Machine-learning estimates, not calculations

a film of bcc W(110) on BiPO4(10-10) was studied in surrogate r²SCAN+rVV10 (remark: this method failed a lab check: work of separation), where its W_sep equals 1.68 J/m^2.

a film of Ge2As2Te5(0001) on PbTe(111) was studied in surrogate r²SCAN+rVV10, where its W_sep equals 0.25 J/m^2.

Within surrogate r²SCAN+rVV10, F-43m GaSb(100) on Cmce LaOS(201) is found to have a W_sep of 0.98 J/m^2.

a film of Ta3Al2C(110) on ScAl3(110) was studied in surrogate r²SCAN+rVV10, where its W_sep equals 3.53 J/m^2.

a film of HfSi2(010) on Gd2Ti2O7(100) was studied in surrogate r²SCAN+rVV10 (remark: this method failed a lab check: work of separation), where its W_sep equals 1.51 J/m^2.

Within surrogate r²SCAN+rVV10, a film of YAg(110) on WO3(001) (remark: this method failed a lab check: work of separation) is found to have a W_sep of 2.62 J/m^2.

Within surrogate r²SCAN+rVV10, a film of CoGe(001) on Mg(10-10) is found to have a W_sep of 2.46 J/m^2.

a film of AlTi4N3(0001) on ferroelectric orthorhombic HfO2(100) was studied in surrogate r²SCAN+rVV10 (remark: this method failed a lab check: work of separation), where its W_sep equals 2.92 J/m^2.

Within surrogate r²SCAN+rVV10, a film of CuInS2(110) on ZrGeTe4(010) is found to have a W_sep of 0.35 J/m^2.

Within surrogate r²SCAN+rVV10, a film of Cu15Si4(110) on P2O5(100) (remark: this method failed a lab check: work of separation) is found to have a W_sep of 0.48 J/m^2.

Within surrogate r²SCAN+rVV10, a film of Pt2Si(101) on Ti5Si3(10-11) is found to have a W_sep of 3.66 J/m^2.

Within surrogate r²SCAN+rVV10, the Sr(111)–Ta2C(01−12) interface (remark: this method has passed no lab check, and failed one on pairs that react) is found to have a W_sep of 2.01 J/m^2.

Within surrogate r²SCAN+rVV10, a film of Nb3Pt(110) on LaOF(100) (remark: this method failed a lab check: work of separation) is found to have a W_sep of 1.92 J/m^2.

a film of TiRe(111) on B13C2(0001) was studied in surrogate r²SCAN+rVV10, where its W_sep equals 5.89 J/m^2.

Fm-3m PtSn2(110) on Fd-3m La2Zr2O7(110) was studied in surrogate r²SCAN+rVV10 (remark: this method failed a lab check: work of separation), where its W_sep equals 0.56 J/m^2.

Within surrogate r²SCAN+rVV10, a film of InF3(01-12) on Ca3V2O8(100) is found to have a W_sep of 1.22 J/m^2.